Neural-network predictions for materials that may not exist

CaYPd2P2 (space group P-3m1) was studied in ML-r2SCAN, where its ε$_2$ at 1.25 eV excluding the intraband (Drude) term equals 12.
Within ML-r2SCAN+rVV10, BiNiTe (space group P3m1) is found to have a cohesive energy with SOC of 3.2 eV/atom.
Ca$_3$Ga$_4$Mg$_2$ (space group P1) was studied in ML-r2SCAN, where its density of states at the Fermi level equals 0.42 per eV per atom.
Within ML-r2SCAN+rVV10, the interface between cadmium(0001) and MnP-type nickel monosilicide (210) (remark: this method failed a lab check) is found to have a W$_{ad}$ (capped at 2γ_metal) of 0.9 J m⁻².
terbium trihydride (TbH$_3$) (space group I-43m) was studied in ML-r2SCAN+SOC, where its spin-splitting energy ΔE (VB) equals 0.0 meV.
orthorhombic molybdenum digermanide (101) grown on rhombohedral antimony(0001) was studied in ML-r2SCAN+rVV10, where its work function of MoGe$_2$ minus that of Sb equals 0.5 eV.
Within ML-HSE06, AsScSe$_3$ (space group Pnma) is found to have an estimated smallest direct band-gap energy E$_g$,dir of 1.2 eV.
Tl3Zn2MnF9 (space group Pm) was studied in ML-r2SCAN+U, where its density equals 7.2 g/cm3.